Estimated by a model fitted to DFT

## bulk 2H-MoS2, Y-on-Mo substitution in the first coordination shell of the F-on-S substitution
ML-predicted HSE06 results
binding energy associated with F_S(0) + Y_Mo(-1) → F_S–Y_Mo(-1): 1.74 eV

## zinc-blende ZnTe, interstitial Pt atoms, q = 0
ML-HSE06 results
rate-limiting migration barrier: 0.67 eV

## C (Fd-3m), Cl_C substitutional defect and the Al_C substitutional defect side by side
ML-HSE06 results
binding energy (positive if they attract) (between neutral defects): 5.12 eV

## cubic CdTe, complex of As at a Te site and C on the Cd site
estimated HSE06 results
binding energy (positive if they attract) (between neutral defects): 1.2 eV

## 4H-SiC, Cl atom occupying a C site beside Al in place of one Si atom
ML-estimated HSE06 results
binding energy of the complex formed via Al_Si(-1) + Cl_C(+3) → Al_Si–Cl_C(+2): 2.08 eV

## cubic GaP, Cl_P-Sr_Ga complex
surrogate HSE06 results
remark: shallow levels aren't counted
transition level above valence band (0/-1): 1.9 eV

## diamond cubic Si, N_Si-Li_i pair
ML-predicted HSE06 results
binding energy (positive if they attract) (between neutral defects): 1.45 eV

## germanium, As_Ge-Cr_i complex
surrogate HSE06 results
remark: shallow levels aren't counted
distance of the +2/+1 level below the conduction band: 0.45 eV

## BN (F-43m), Cd on B's site next to interstitial Na
ML-predicted HSE06 results
charge-conserving binding energy for Cd_B(-1) + Na_i(+1) → Cd_B–Na_i(0): 1.24 eV

## Si2N2O (Cmc21), Be on the Si site beside Al in place of one Si atom
ML-estimated HSE06 results
pair binding energy at total charge -1: 0.63 eV

## α-Al2O3, Hf at a site normally held by Al and a single Y atom replacing Al side by side
ML-estimated HSE06 results
reaction energy gain for Hf_Al(0) + Y_Al(0) → Hf_Al–Y_Al(0): 0.5 eV

## crystalline InGaZnO4, with Ga and Zn ordered in rows, sulfur in place of one oxygen atom next to a missing oxygen atom
ML-predicted HSE06 results
remark: shallow levels aren't counted
+4/+2 ionization level above the VBM: 0.63 eV

## InGaAs2 (P-4m2), B_i, q = +3, ordered zinc-blende
ML-estimated HSE06 results
migration barrier: 1.26 eV

## β-Si3N4 (P63/m), Fe on Si's site next to Ge on Si's site
ML-predicted HSE06 results
remark: shallow levels aren't counted
E(+1/0) − E_VBM: 0.27 eV

## polar orthorhombic HfO2, Sn on Hf's site next to W on Hf's site
ML-HSE06 results
binding energy with the Fermi level at the conduction band's bottom: -0.99 eV

## wurtzite GaN, Al-on-Ga substitution immediately neighbouring an extra Co atom between lattice sites
ML-estimated HSE06 results
binding energy (positive if they attract) (between neutral defects): 0 eV